Learned estimates of DFT results for possibly hypothetical materials

ML-r2SCAN predicts that the Al(Te) alloy at 900 K has a GB segregation free energy of -1.07 eV.
ML-r2SCAN predicts that the Cu(Re) alloy at 600 K has a GB segregation free energy of -0.26 eV.